Estimates, from a fitted model

Columns: ML-estimated bandgap [eV]; ML-estimated shear modulus [GPa]
Nb6Fe8PdS4O20 1.31, 47.5
Ba0.98Eu0.02SnS2 2.25, 18.0
Ca0.01Cd0.99SeO3 4.36, 28.1
Nd4Ti3Se3O9 1.41, 52
Cd0.9Cu0.1O (Fm-3m, #225) 2.24, 41.4
RbSc(WO3)2 1.07, 77
AlC2Cl5S2Se (P21/c, #14) 3.61, 4.48
Hf2Tl3Bi3S7 0.85, 18.8
K2Sn(NaS2)2 2.92, 9.6
F-43m Be0.3Zn0.7Se 3.34, 34.0
Pnma SmIn0.95Bi0.05O3 4.08, 68
In2Bi(PS4)3 2.16, 13.9
CaSe6 1.56, 11.2
MgFe2Hg2Se5 0.95, 16.7
Au3Li9N2O14 2.90, 28.8
ErSc2OF7 7.54, 53